Estimated by a model fitted to DFT

We ran ML-predicted HSE06 on Y on the Zr site beside Mo at a Zr site in monoclinic ZrO2 in P21/c and found that its binding energy of the 0 complex is 0.32 eV.